ML-r²SCAN with HSE06 band edges predicts that ZrSi2 on ZnO(10-10) (remark: this method failed a lab check) has a p-type barrier height of 2.81 eV.

ML-r2SCAN predicts that the Sr-Pd-Zn compound Sr2Pd5Zn5 (Pmmm) has an ε″ (interband, 0.5 eV) of 64.

ML-r2SCAN gives TiV3Mo2Si2 (titanium vanadium molybdenum silicide) (C2) an unsigned degree of spin polarisation at E_F of 6.7 %.

ML-r2SCAN predicts that Mg4Hf3VN8 (magnesium hafnium vanadium nitride) (P63/mmc) has a saturation magnetisation μ_0M_s of 0.047 T.